Estimates for ideal, clean interfaces

surrogate r²SCAN+rVV10 predicts that cubic InP(100) with a cubic Cu3TaTe4(100) overlayer has an ideal work of separation of 1 J m-2. surrogate r²SCAN+rVV10 predicts that hexagonal CaIn2P2(0001) with a cubic Co2FeAl(111) overlayer (remark: this method failed a lab check: work of separation) has an ideal work of separation of 3.5 J m-2. surrogate r²SCAN+rVV10 predicts that tetragonal Sr4P2O(110) with a cubic Cu(111) overlayer (remark: this method failed a lab check: work of separation) has an ideal work of separation of 0.9 J m-2. surrogate r²SCAN+rVV10 gives P63/mmc Ru(0001) on Cmcm Sr3Sn2O7(100) (remark: this method failed a lab check: work of separation) an ideal work of separation of 1 J m-2. surrogate r²SCAN+rVV10 gives Fd-3m HfMo2(110) on P63/mmc Ti2GaC(10-10) an ideal work of separation of 3.5 J m-2. surrogate r²SCAN+rVV10 gives Pm-3m BaMoO3(100) on Pmmn Cu3Ge(001) an ideal work of separation of 1.7 J m-2. surrogate r²SCAN+rVV10 gives orthorhombic BaI2(101) with a rhombohedral KErTe2(10-11) overlayer an ideal work of separation of 0.5 J m-2. surrogate r²SCAN+rVV10 gives P4/mmm CuAu(110) on P63/mcm Sc5Si3(0001) an ideal work of separation of 3.3 J m-2. surrogate r²SCAN+rVV10 predicts that cubic LaZn(110) with a cubic Ir(111) overlayer has an ideal work of separation of 4 J m-2. surrogate r²SCAN+rVV10 gives rhombohedral Ni3C(01-12) with a hexagonal SrPd5(11-21) overlayer an ideal work of separation of 3.5 J m-2. surrogate r²SCAN+rVV10 predicts that cubic HfB12(111) with a cubic YZn(111) overlayer has an ideal work of separation of 4.4 J m-2. surrogate r²SCAN+rVV10 gives tetragonal Nb3B2(110) with a cubic Pd16S7(110) overlayer an ideal work of separation of 4.3 J m-2. surrogate r²SCAN+rVV10 gives I41/amd Sn(110) on R-3m Bi2Se3(0001) (remark: this method failed a lab check: work of separation) an ideal work of separation of 0.4 J m-2. surrogate r²SCAN+rVV10 gives W(111) [Im-3m] with a hexagonal Re(0001) overlayer an ideal work of separation of 5.1 J m-2. surrogate r²SCAN+rVV10 predicts that rhombohedral KBiS2(10-14) with a cubic TiN(100) overlayer (remark: this method failed a lab check: work of separation) has an ideal work of separation of 0.9 J m-2. surrogate r²SCAN+rVV10 gives I41md NbAs(103) on P-3m1 La2O3(0001) (remark: this method failed a lab check: work of separation) an ideal work of separation of 1.4 J m-2. surrogate r²SCAN+rVV10 gives cubic DyH2(110) with a tetragonal TiAl(001) overlayer an ideal work of separation of 2.1 J m-2. surrogate r²SCAN+rVV10 gives rhombohedral TeO3(11-20) with a hexagonal SrAg5(10-10) overlayer (remark: this method failed a lab check: work of separation) an ideal work of separation of 4 J m-2. surrogate r²SCAN+rVV10 predicts that hexagonal Hf5Ge3(10-10) with a tetragonal TaMoN(001) overlayer has an ideal work of separation of 3.3 J m-2. surrogate r²SCAN+rVV10 gives hexagonal Al5C3N(0001) with a hexagonal Tl(10-10) overlayer (remark: this method failed a lab check: work of separation) an ideal work of separation of 0.6 J m-2. surrogate r²SCAN+rVV10 gives Pm-3m TmIn3(100) on Fm-3m GeTe(100) (remark: this method failed a lab check: work of separation) an ideal work of separation of 1.2 J m-2. surrogate r²SCAN+rVV10 predicts that orthorhombic Sr2Sn(001) with a cubic ZrW2(100) overlayer (remark: this method failed a lab check: work of separation) has an ideal work of separation of 2.1 J m-2. surrogate r²SCAN+rVV10 predicts that cubic BP(100) with a tetragonal PbBrF(001) overlayer has an ideal work of separation of 0.3 J m-2. surrogate r²SCAN+rVV10 gives hexagonal BaAl2O4(0001) with a monoclinic NbSb2(001) overlayer (remark: this method failed a lab check: work of separation) an ideal work of separation of 1.7 J m-2. surrogate r²SCAN+rVV10 predicts that hexagonal ZnO(11-20) with a tetragonal CuBSe2(101) overlayer has an ideal work of separation of 1 J m-2. surrogate r²SCAN+rVV10 predicts that tetragonal TaRu(101) with a tetragonal ZrAl3(001) overlayer has an ideal work of separation of 3.8 J m-2. surrogate r²SCAN+rVV10 gives cubic FeNi3(110) with a cubic NbRh3(100) overlayer an ideal work of separation of 4.7 J m-2. surrogate r²SCAN+rVV10 predicts that cubic LiZn(110) with a monoclinic Ir4Si5(100) overlayer has an ideal work of separation of 2.5 J m-2. surrogate r²SCAN+rVV10 predicts that hexagonal TaB2(0001) with an orthorhombic Cr3C(010) overlayer has an ideal work of separation of 6.1 J m-2. surrogate r²SCAN+rVV10 predicts that Pm-3m CsPbF3(110) on F-43m BeS(110) has an ideal work of separation of 0.9 J m-2. surrogate r²SCAN+rVV10 gives tetragonal ZrO2(100) with a trigonal BaSb2O6(10-12) overlayer an ideal work of separation of 2 J m-2. surrogate r²SCAN+rVV10 predicts that Pm-3n Nb3Au(110) on Pnnm Pd2B(101) has an ideal work of separation of 4.1 J m-2.